Machine-learning estimates, not calculations

| Formula | Theory | Work of separation [J/m²] |
|---|---|---|
| tetragonal InGaSb2(100) [zincblende (110)] on tetragonal CuInTe2(103) | surrogate r2SCAN+rVV10 | 0.7 |
| cubic Ag2O(110) on orthorhombic YFeO3(100) | surrogate r2SCAN+rVV10 | 1.53 |